Estimated by a model fitted to DFT

wurtzite AlN (P63mc), In on Al's site next to Zn on Al's site by ML-predicted HSE -> E_bind (Fermi energy at the conduction band edge, positive means attraction) -0.02 eV
3C-carborundum (F-43m), Be-Cr pair (Be_Si–Cr_i) by ML-estimated HSE -> E_bind (Be_Si^0 + Cr_i^2+ -> (Be_Si-Cr_i)^2+, positive means attraction) 3.12 eV